Machine-learning estimates, not calculations

According to surrogate HSE, a nearest-neighbor Cu(i)–C(Zn) pair in ZnO has a binding energy of the complex (Fermi energy at mid-gap, positive means attraction) of -0.16 eV.